Machine-learning estimates, not calculations

rhombohedral Sb(0001)/cubic TiRu(100) junction by ML-estimated r²SCAN+rVV10 => work per unit area to separate the interface into two free surfaces 2.65 J m⁻²
cubic ZnGa2O4(110)/orthorhombic Rh2S3(001) junction by ML-estimated r²SCAN+rVV10 => work per unit area to separate the interface into two free surfaces 1.36 J m⁻²
orthorhombic GeSe(100)/hexagonal AgCoO2(0001) junction by ML-estimated r²SCAN+rVV10 => work per unit area to separate the interface into two free surfaces 1.32 J m⁻²
orthorhombic Ti3B4(001)/hexagonal NiSb(0001) junction by ML-estimated r²SCAN+rVV10 => work per unit area to separate the interface into two free surfaces 4.19 J m⁻²
cubic LaPt2(100)/orthorhombic Bi2TeO6(110) junction by ML-estimated r²SCAN+rVV10 (remark: this method failed a lab check: work of separation) => work per unit area to separate the interface into two free surfaces 4.17 J m⁻²
CsCl-type YbIn(111)/rhombohedral CaMgC2O6(10-14) junction by ML-estimated r²SCAN+rVV10 (remark: this method failed a lab check: work of separation) => work per unit area to separate the interface into two free surfaces 0.74 J m⁻²
orthorhombic ZrGeTe4(010)/mullite-type Bi2Al4O9(010) junction by ML-estimated r²SCAN+rVV10 => work per unit area to separate the interface into two free surfaces 0.19 J m⁻²
film of Cd(0001) on CoSi2(111) by ML-estimated r²SCAN+rVV10 (remark: this method has passed no lab check, and failed one on pairs that react) => reversible work per unit area to separate the interface into two free surfaces 1.77 J m⁻²